Neural-network predictions for possibly hypothetical materials:

With an ML model of the study of adsorption in HSE06+D4 (starting from r2SCAN's structures), we obtain for the (112) surface of Sr2PtAu3Zn4 (P-4m2) an adsorption energy of O by HSE06+D4 of 0.04 eV.
Calculations on the (110) Ga₂Pd₆MgIn₇ surface (Fd3̄m) with ML-RPBE yield an adsorption energy of CO by RPBE of -0.64 eV.
With an ML model of the study of adsorption in HSE06 (starting from r2SCAN's structures), we obtain for the (001) surface of Cs2MnSiS4 (Fddd) an adsorption energy of CO by HSE06 of -0.07 eV.
With ML-RPBE, we obtain for the (210) surface of TaW3Y4 (Pm) an adsorption energy of H by RPBE of -0.95 eV.